All results below come from a machine-learned surrogate that estimates what the named method would give; none is a calculation or measurement. Some random noise has been added.

The entry for the centre in tungsten diselenide monolayer resulting from the capture of an extra Zn atom on the monolayer by a vacancy on the W sublattice (remark: all defects neutral) records the ML-HSE06 hybrid DFT defect-pair binding energy as 3.7 eV.
The ML-r2SCAN+rVV10 data give the work of separation (relaxed separated slabs minus the joined interface, per unit area, with the impurity on its preferred side) for the gold(111)/dinickel silicide (210) interface with a sheet density of 3.2e14 F atoms per cm² (remark: this method has passed no lab check, and failed one on pairs that react) as 1.7 J/m².
According to ML-HSE06 hybrid DFT, the binding energy of the complex (neutral pair from neutral constituents, energy released on pairing) for substitutional sulfur on the silicon site complexed with substitutional gallium on the germanium site in zincblende SiGe (atomically ordered alloy) equals 1.8 eV.
For the (Zr<sub>Ge</sub>–Hf<sub>Ge</sub>) defect complex in zinc-blende Si<sub>0.5</sub>Ge<sub>0.5</sub> (an ordered alloy), we find the ML-HSE06 hybrid DFT pairing energy (energy released on pairing) for neutral defects to be 0.6 eV.
In ML-HSE06 hybrid DFT, the binding energy (neutral defects, > 0 is attractive) associated with a complex of a substitutional Au impurity at the Si site and a substitutional Cu impurity at the Si site in zinc blende SiGe (F-43m, No. 216, an ordered alloy) is 0.2 eV.
Turning to a single Al atom replacing Si in the interfacial region of scandium monogermanide/silicon(001) (remark: an idealized interface), the ML-r2SCAN meta-GGA energy of segregation (dopant at the optimal interface site minus dopant in the semiconductor) amounts to -1.21 eV.
The impurity-modified work of separation for indium(101) bonded to tetragonal zirconia-structured hafnium oxide (001) with 13.6 atoms of H per square nanometre in between (remark: not checked against measurements), according to ML-r2SCAN meta-GGA, is 0.05 J/m².
The ML-HSE06 hybrid DFT data give the overall cluster binding energy (all species neutral, positive when more stable than the fully separated parts) for a vacancy decorated with two Sn on adjacent substitutional sites in diamond-cubic Ge (No. 227) as about 1.3 eV.
The value we adopt for the ML-r2SCAN meta-GGA work of separation (relaxed separated slabs minus the joined interface, per unit area, with the impurity on its preferred side) of silver(001) on iridium oxide (101) with H at 0.83 monolayer coverage where the two meet (remark: not checked against measurements) is about 0.90 J/m².
The table lists the ML-r2SCAN meta-GGA dopant segregation energy (best interface site relative to the semiconductor interior, negative if the interface is preferred) for one Sn atom in place of a host Si atom where a-Ta₀.₇La₀.₃O₂.₂ meets silicon(001) (remark: an idealized interface; a learned potential made the glass) as -0.1 eV.
Note on substitutional Cl on the O site adjacent to a Sn vacancy defect (ClO–VSn) in α-SnO: binding energy for neutral defects (positive = bound) with ML-HSE06 hybrid DFT is 2.08 eV.
Q: What is the ML-HSE06 hybrid DFT binding energy of the added interstitial for the vacancy-dopant cluster In3V in Ge (germanium) with interstitial Fe attached (remark: all defects neutral)? A: about 2.2 eV.
Based on ML-r2SCAN meta-GGA, the interface segregation energy (referenced to the dopant inside the semiconductor, negative if the best interface site attracts it) for a single B interstitial at the silicon(001) face beneath a layer of a-Ta₀.₉Nb₀.₁O₂.₅ (remark: an idealized interface; a learned potential made the glass) is estimated at -3.1 eV.
